Estimates, from a fitted model

Columns: ML-estimated direct band-gap energy [electron-volts]; ML-estimated coefficient of thermal conductivity [W/(m K)]; ML-estimated formation energy [eV/atom]; ML-estimated band gap [electron-volts]; ML-estimated atomic volume [Å³]
K2RhN2, 1.09 3.56 -0.16 0.66 20.8
cubic NbK3Se4 (P-43m), 2.59 1.00 -1.2 2.52 32.9
Tl6Zn9Sb2S15, 2.49 0.70 -0.66 2.20 23.6
SiIn6Se10, 2.00 0.89 -0.62 1.75 27.3
YbV2O4, 1.15 6.0 -2.9 0.91 11.19
Si0.6Ge0.4B3, 2.30 25.4 -0.07 2.07 10.48
ReNCl, 1.74 18.1 -0.37 1.52 16.27
Bi2H18I9In3Li3, 2.96 0.95 -0.30 2.39 22.2
ordered Cs0.5K0.5Cl, 7.75 1.38 -2.3 8.18 34.9
Al0.05Ga1.95O3, 5.20 9.3 -2.3 5.01 10.42
InSCl, 3.97 1.97 -1.0 3.29 24.8
hexagonal Zn0.46Co0.54O (P6_3mc), 2.73 8.4 -1.5 2.73 11.11
Li2.4As0.6Se0.4, 2.68 2.93 -1.0 2.21 16.58
monoclinic Cl4Sn (P2_1/c), 4.99 1.15 -1.1 4.67 31.8
ordered Na1.5Rb0.5O, 3.83 2.48 -1.4 3.30 16.52
Co(GeP)3, 1.04 5.4 -0.25 0.87 16.84